Surrogate-model predictions

Crystal	Method	Remark	Result
tetragonal Nb4O5(100)/cubic Mg2Sn(110) stack	ML-r²SCAN+rVV10	this method failed a lab check: work of separation	work of separation (WoS) 2.02 J m-2
Pnma IrGe(001) on Fm-3m ThN(100)	ML-r²SCAN+rVV10	-	work of separation (WoS) 2.74 J m-2
hexagonal Zr5Ge3(0001)/trigonal Co2AlSi2(0001) stack	ML-r²SCAN+rVV10	-	work of separation (WoS) 3.55 J m-2
P6422 TaSi2(0001) on P-3m1 Ni2In3(01-11)	ML-r²SCAN+rVV10	-	work of separation (WoS) 2.6 J m-2
R-3m PtTe(0001) on F-43m ZnSe(111)A	ML-r²SCAN+rVV10	this method failed a lab check: work of separation	work of separation (WoS) 0.52 J m-2
tetragonal Ta2Si(101)/orthorhombic K2Se3(110) stack	ML-r²SCAN+rVV10	this method failed a lab check: work of separation	work of separation (WoS) 2.32 J m-2
α-Ga(001)/α-V3S(110) stack	ML-r²SCAN+rVV10	-	work of separation (WoS) 2.35 J m-2
pyrite-type PdSb2(100)/hexagonal WN(10-10) stack	ML-r²SCAN+rVV10	-	work of separation (WoS) 0.87 J m-2
cubic LaS(100)/orthorhombic Y3Ge4(001) stack	ML-r²SCAN+rVV10	-	work of separation (WoS) 1.08 J m-2
Fm-3m Al(111) on Pm-3m ScPt3(110)	ML-r²SCAN+rVV10	-	work of separation (WoS) 4.57 J m-2
cubic YMg(100)/cubic ScAl3(110) stack	ML-r²SCAN+rVV10	-	work of separation (WoS) 2.26 J m-2
Au(001) on ZrSiO4(100)	ML-r²SCAN+rVV10	this method failed a lab check: a work of adhesion's change between two substrates	interfacial cleavage energy 0.71 J m-2
cubic BaMoO3(100)/orthorhombic BaTiO3(100) stack	ML-r²SCAN+rVV10	this method failed a lab check: work of separation	work of separation (WoS) 2.93 J m-2
hexagonal Sc5Si3(10-10)/orthorhombic YSi(001) stack	ML-r²SCAN+rVV10	-	work of separation (WoS) 2.13 J m-2
cubic ZrRu(110)/cubic ScAl3(110) stack	ML-r²SCAN+rVV10	-	work of separation (WoS) 3.28 J m-2
fcc Au(111)/trigonal Ti3O(10-11) stack	ML-r²SCAN+rVV10	-	work of separation (WoS) 4.17 J m-2
hexagonal Ru(0001)/rhombohedral InSe(0001) stack	ML-r²SCAN+rVV10	this method failed a lab check: work of separation	work of separation (WoS) 1.2 J m-2
P6/mmm TaB2(10-11) on P42/mnm GeO2(100)	ML-r²SCAN+rVV10	this method failed a lab check: work of separation	work of separation (WoS) 1.03 J m-2
monoclinic NbSb2(001)/trigonal ZrSe2(0001) stack	ML-r²SCAN+rVV10	this method failed a lab check: work of separation	work of separation (WoS) 1.25 J m-2
tetragonal Nb21S8(110)/hexagonal YCu5(10-10) stack	ML-r²SCAN+rVV10	-	work of separation (WoS) 3.41 J m-2
fcc Al(111)/L12 VIr3(111) stack	ML-r²SCAN+rVV10	-	work of separation (WoS) 5 J m-2
F-43m BeSe(100) on I23 Bi12GeO20(100)	ML-r²SCAN+rVV10	-	work of separation (WoS) 1.55 J m-2
Pnma HfSi(001) on Pnnm Ti2Se(110)	ML-r²SCAN+rVV10	-	work of separation (WoS) 3.04 J m-2
hexagonal TaSi2(0001)/tetragonal SnO2(100) stack	ML-r²SCAN+rVV10	this method failed a lab check: work of separation	work of separation (WoS) 2.51 J m-2
cubic HfN(100)/hexagonal BaAgP(0001) stack	ML-r²SCAN+rVV10	this method failed a lab check: work of separation	work of separation (WoS) 0.41 J m-2
cubic LaSb(100)/hexagonal WC(10-10) stack	ML-r²SCAN+rVV10	-	work of separation (WoS) 1.79 J m-2
cubic NdB6(111)/trigonal CaMg2As2(0001) stack	ML-r²SCAN+rVV10	this method failed a lab check: work of separation	work of separation (WoS) 0.76 J m-2
hexagonal BeO(0001)A/wolframite InNbO4(010) stack	ML-r²SCAN+rVV10	-	work of separation (WoS) 1.88 J m-2
Fm-3m Ir(110) on P63/mcm Zr5Ge3(10-10)	ML-r²SCAN+rVV10	-	work of separation (WoS) 5.47 J m-2
hexagonal Pt2Ge(11-21)/fcc Ag(111) stack	ML-r²SCAN+rVV10	-	work of separation (WoS) 2.4 J m-2
hcp Tl(0001)/orthorhombic Y3Ge5(001) stack	ML-r²SCAN+rVV10	-	work of separation (WoS) 0.99 J m-2
monoclinic Hf2Te(001)/orthorhombic CsS(011) stack	ML-r²SCAN+rVV10	this method failed a lab check: work of separation	work of separation (WoS) 0.41 J m-2